Output of a DFT surrogate for possibly hypothetical materials (not calculations)

When selenium diffusion via vacancies in Pt₂AsSe in No. 187 (path: the easiest) is calculated with ML-r2SCAN on a learned potential's paths, the E_m is 1.46 eV. When In₂₉.₂Ga₆.₆Pb₅.₃O₅₈.₉ glass is calculated with ML-DFT (r2SCAN) (remark: a learned potential made the glass), the DC dielectric constant is 16.6. We ran ML-r2SCAN+rVV10 on the (010) surface of YTa(PO4)2(SO4) in Cc and found that its IP is 7.86 eV. When RbNaCu₂Cl₆ in No. 176 is calculated with ML-r2SCAN+U (remark: without LO-TO splitting), the maximum zone-center phonon frequency (no LO-TO splitting) is 321 cm⁻¹. We ran ML-r2SCAN+rVV10 on Ca9Ba3O2 in P4/mmm and found that its predicted VBM–CBM gap is 0.00 eV. When the (114) face of V₅WSi₂ in No. 115 is calculated with ML-BEEF-vdW, on RPBE's structures, the OH adsorption energy (BEEF-vdW) is -1.83 eV. When LiNaTeSe4 in Cm is calculated with ML-r2SCAN+rVV10, the m_e* is 0.33 m_0. We ran ML-DFT (r2SCAN) on the (001) face of BaCu₂Ge₂S₇ in No. 62 (from the bulk band edges) and found that its IP is 5.44 eV.